Machine-learning estimates, not calculations

Calculations on diffusion of B-site Cu via B vacancies in zinc-blende BAs (q=-1) with surrogate hybrid DFT (HSE06) yield a migration barrier of 3.45 eV.